{"formula": "rhombohedral SrLiCuGa", "sg": "No. 160", "xc": "ML-r2SCAN meta-GGA", "ρ0λ product [×10⁻¹⁶ Ω m²]": 13.8}
{"formula": "monoclinic Sc2Co4ZnGe3", "sg": "No. 5", "xc": "ML-r2SCAN meta-GGA", "ρ0λ product [×10⁻¹⁶ Ω m²]": 28.1}
{"formula": "monoclinic La3Pb3H2", "sg": "No. 14", "xc": "ML-r2SCAN meta-GGA", "ρ0λ product [×10⁻¹⁶ Ω m²]": 43.2}
{"formula": "tetragonal Y2TiGe2", "sg": "No. 127", "xc": "ML-r2SCAN meta-GGA", "ρ0λ product [×10⁻¹⁶ Ω m²]": 57.8}